Within ML-r2SCAN+rVV10, orthorhombic K3Zr2SnAu3 intermetallic (space group Ibca, orthorhombic) is found to have a D(E_F) with spin-orbit interaction of 0.469 per eV per atom.
Within ML-DFT (r2SCAN), orthorhombic AcY5Er2 intermetallic (space group Cmm2, orthorhombic) is found to have a D(E_F) with spin-orbit interaction of 1.11 per eV per atom.
La4BiSbSe2 (space group P2/m) was studied in ML-r2SCAN+rVV10, where its D(E_F) with spin-orbit interaction equals 0.446 per eV per atom.
tetragonal calcium iridium palladium antimonide Ca2IrPd3Sb4 (space group P-4m2, tetragonal) was studied in ML-DFT (r2SCAN), where its D(E_F) with spin-orbit interaction equals 0.535 per eV per atom.
Nb5W4Be (space group P4/mmm) was studied in ML-DFT (r2SCAN), where its D(E_F) with spin-orbit interaction equals 0.625 per eV per atom.
Within ML-DFT (r2SCAN), Y3Co2Al7 (space group R-3m) is found to have a D(E_F) with spin-orbit interaction of 0.537 per eV per atom.
Within ML-DFT (r2SCAN), rhombohedral barium lutetium rhenium oxide Ba4LuRe2O12 (space group R-3m, rhombohedral) is found to have a D(E_F) with spin-orbit interaction of 0.296 per eV per atom.
Within ML-DFT (r2SCAN), hexagonal LaPtZn intermetallic (space group P-62m, hexagonal) is found to have a D(E_F) with spin-orbit interaction of 0.69 per eV per atom.
Within ML-r2SCAN+rVV10, trigonal TaNbGeS2 (space group P3m1, trigonal) is found to have a D(E_F) with spin-orbit interaction of 0.347 per eV per atom.
tetragonal NbWPt2 intermetallic (space group P4/mmm, tetragonal) was studied in ML-DFT (r2SCAN), where its D(E_F) with spin-orbit interaction equals 0.626 per eV per atom.
Within ML-DFT (r2SCAN), hexagonal SrPd2Au3 intermetallic (space group P6/mmm, hexagonal) is found to have a D(E_F) with spin-orbit interaction of 0.284 per eV per atom.
monoclinic In2Cu2Pt3 intermetallic (space group C2/m, monoclinic) was studied in ML-DFT (r2SCAN), where its D(E_F) with spin-orbit interaction equals 0.356 per eV per atom.
triclinic Ba8Ca8SiBi7 (space group P-1, triclinic) was studied in ML-r2SCAN+rVV10, where its D(E_F) with spin-orbit interaction equals 0.242 per eV per atom.
Within ML-DFT (r2SCAN), tetragonal Eu2Mg5Al2V2 intermetallic (space group P4/mbm, tetragonal) is found to have a D(E_F) with spin-orbit interaction of 0.67 per eV per atom.
Within ML-DFT (r2SCAN), orthorhombic hafnium zirconium beryllium carbide Hf10Zr3Be6C14 (space group Fdd2, orthorhombic) is found to have a D(E_F) with spin-orbit interaction of 0.130 per eV per atom.
Within ML-r2SCAN+rVV10, monoclinic BiSbP2 (space group Pm, monoclinic) is found to have a D(E_F) with spin-orbit interaction of 0.067 per eV per atom.
rhombohedral Pa4RhIr2 intermetallic (space group R-3m, rhombohedral) was studied in ML-DFT (r2SCAN), where its D(E_F) with spin-orbit interaction equals 1.15 per eV per atom.
RbKCo2W2 (space group P4mm) was studied in ML-DFT (r2SCAN), where its D(E_F) with spin-orbit interaction equals 0.501 per eV per atom.
tetragonal CaPtZn5 intermetallic (space group P4/mmm, tetragonal) was studied in ML-DFT (r2SCAN), where its D(E_F) with spin-orbit interaction equals 0.392 per eV per atom.
monoclinic calcium platinum silicide CaPtSi3 (space group P2/m, monoclinic) was studied in ML-DFT (r2SCAN), where its D(E_F) with spin-orbit interaction equals 0.244 per eV per atom.
tetragonal Zr2NbIr2CuLa2 (space group P-4m2, tetragonal) was studied in ML-DFT (r2SCAN), where its D(E_F) with spin-orbit interaction equals 0.73 per eV per atom.
Within ML-DFT (r2SCAN), tetragonal La2Zn4AlSn3 intermetallic (space group P-4m2, tetragonal) is found to have a D(E_F) with spin-orbit interaction of 0.260 per eV per atom.
Within ML-DFT (r2SCAN), Mg2Ir3Pt4 (space group R-3m) is found to have a D(E_F) with spin-orbit interaction of 0.69 per eV per atom.
Within ML-DFT (r2SCAN), YTiCo17Ir3 (space group P4mm) is found to have a D(E_F) with spin-orbit interaction of 0.71 per eV per atom.
Within ML-DFT (r2SCAN), orthorhombic EuPtMg4 intermetallic (space group Cmcm, orthorhombic) is found to have a D(E_F) with spin-orbit interaction of 0.71 per eV per atom.
Within ML-DFT (r2SCAN), Hf5VP6 (space group P-43n) is found to have a D(E_F) with spin-orbit interaction of 0.334 per eV per atom.
Sr2Mg4AlSn3 (space group P-4m2) was studied in ML-DFT (r2SCAN), where its D(E_F) with spin-orbit interaction equals 0.249 per eV per atom.
orthorhombic Al3Pt2Cu intermetallic (space group Cmmm, orthorhombic) was studied in ML-DFT (r2SCAN), where its D(E_F) with spin-orbit interaction equals 0.249 per eV per atom.
monoclinic NiAu6 intermetallic (space group C2/c, monoclinic) was studied in ML-DFT (r2SCAN), where its D(E_F) with spin-orbit interaction equals 0.413 per eV per atom.
orthorhombic Li4EuHfIn5Pt8 (space group Ima2, orthorhombic) was studied in ML-DFT (r2SCAN), where its D(E_F) with spin-orbit interaction equals 0.489 per eV per atom.
Within ML-r2SCAN+rVV10, Ba3La3YTe8 (space group R-3m) is found to have a D(E_F) with spin-orbit interaction of 0.363 per eV per atom.
Within ML-DFT (r2SCAN), Ir2Bi3 (space group P63/mmc) is found to have a D(E_F) with spin-orbit interaction of 0.529 per eV per atom.